Surrogate-model predictions

compound  functional  remark  result
ScRh3(111)/LiRhO2(0001)  ML-estimated r2SCAN+rVV10  this method failed a lab check: work of separation  work of separation (WoS) 1.22 J/m^2
zirconium monosulfide (001)/TbHg(111)  ML-estimated r2SCAN+rVV10  -  work of separation (WoS) 1.49 J/m^2
hafnium germanate (001)/thallium(I) oxide (0001)  ML-estimated r2SCAN+rVV10  -  work of separation (WoS) 0.32 J/m^2
LiGa(111)/NbGa3(112)  ML-estimated r2SCAN+rVV10  -  work of separation (WoS) 1.48 J/m^2
tetragonal hafnium oxide (101)/RbHoO2(0001)  ML-estimated r2SCAN+rVV10  -  work of separation (WoS) 0.34 J/m^2
Ti3AlN(100)/gold(I) bromide (001)  ML-estimated r2SCAN+rVV10  this method failed a lab check: work of separation  work of separation (WoS) 1.39 J/m^2
zinc metatitanate (10−14)/potassium(110) interface  ML-estimated r2SCAN+rVV10  this method failed a lab check: a work of adhesion's change between two substrates  interfacial cleavage energy 0.93 J/m^2
titanium digermanide (111)/MgAg(110)  ML-estimated r2SCAN+rVV10  -  work of separation (WoS) 1.62 J/m^2
vanadium aluminum carbide (0001)/magnesium aluminate (111)  ML-estimated r2SCAN+rVV10  this method failed a lab check: work of separation  work of separation (WoS) 3.07 J/m^2
palladium monosilicide (011)/titanium aluminide (001)  ML-estimated r2SCAN+rVV10  -  work of separation (WoS) 3.72 J/m^2
NdGa2(10-11)/tetragonal lead titanate (100)  ML-estimated r2SCAN+rVV10  this method failed a lab check: work of separation  work of separation (WoS) 2.1 J/m^2
P63/m Nb3Se4(10-10) on Pnma ScAlO3(100)  ML-estimated r2SCAN+rVV10  this method failed a lab check: work of separation  work of separation (WoS) 1.3 J/m^2
V(110) on MgSiN2(100) (β-NaFeO2 structure)  ML-estimated r2SCAN+rVV10  this method failed its lab check  interfacial cleavage energy 2.97 J/m^2
Ta3Al2C(100)/molybdenum diphosphide (010)  ML-estimated r2SCAN+rVV10  -  work of separation (WoS) 3.01 J/m^2
Ta5B6(010)/potassium tetrachloroplatinate (001)  ML-estimated r2SCAN+rVV10  this method failed a lab check: work of separation  work of separation (WoS) 0.34 J/m^2
ScPd3(110)/Co2MnGa(110)  ML-estimated r2SCAN+rVV10  -  work of separation (WoS) 3.85 J/m^2
Pm-3m HoTl(111) on P-3m1 BaMg2P2(0001)  ML-estimated r2SCAN+rVV10  this method failed a lab check: work of separation  work of separation (WoS) 1.37 J/m^2
I-43d Sc4C3(110) on P-3m1 Ba3MgNb2O9(11-20)  ML-estimated r2SCAN+rVV10  -  work of separation (WoS) 1.99 J/m^2
Y-terminated yttrium diboride (11−21)/cadmium(0001) interface  ML-estimated r2SCAN+rVV10  this method has passed no lab check, and failed one on pairs that react  interfacial cleavage energy 1.61 J/m^2
VTc(111)/PtCoO2(0001)  ML-estimated r2SCAN+rVV10  -  work of separation (WoS) 6.38 J/m^2
Si-terminated pentamolybdenum trisilicide (110)/chromium(110) interface  ML-estimated r2SCAN+rVV10  this method has passed no lab check, and failed one on pairs that react  interfacial cleavage energy 3.86 J/m^2
Fm-3m BaSe(100) on Cmce P(010)  ML-estimated r2SCAN+rVV10  -  work of separation (WoS) 0.41 J/m^2
V(110) on SrO(001) (rock salt structure)  ML-estimated r2SCAN+rVV10  this method failed a lab check: a work of adhesion's change between two substrates  interfacial cleavage energy 1.3 J/m^2
BaNbO3(110)/NbIr3(110)  ML-estimated r2SCAN+rVV10  -  work of separation (WoS) 2.88 J/m^2
indium(101)/magnesium germanide (111)  ML-estimated r2SCAN+rVV10  this method failed a lab check: work of separation  work of separation (WoS) 0.89 J/m^2
lutetium(10-10)/strontium nitride iodide (0001)  ML-estimated r2SCAN+rVV10  this method failed a lab check: work of separation  work of separation (WoS) 0.6 J/m^2
TaN-terminated ε-TaN-structured tantalum nitride (11−21)/rhodium(001) interface  ML-estimated r2SCAN+rVV10  this method has passed no lab check, and failed one on pairs that react  interfacial cleavage energy 4.33 J/m^2
scandium arsenide (100)/tantalum nitride (11-20) (P-6m2)  ML-estimated r2SCAN+rVV10  -  work of separation (WoS) 2.14 J/m^2
discandium carbide (10-10)/manganese antimonide (10-10)  ML-estimated r2SCAN+rVV10  -  work of separation (WoS) 2.13 J/m^2
Pnma Ru2Si(010) on Fm-3m Cs2TeCl6(110)  ML-estimated r2SCAN+rVV10  this method failed a lab check: work of separation  work of separation (WoS) 0.76 J/m^2
ZrIr3(111)/niobium ditelluride (10-1)  ML-estimated r2SCAN+rVV10  -  work of separation (WoS) 1.83 J/m^2
F-43m GaSb(100) on R-3m CaGa2As2(11-20)  ML-estimated r2SCAN+rVV10  -  work of separation (WoS) 0.85 J/m^2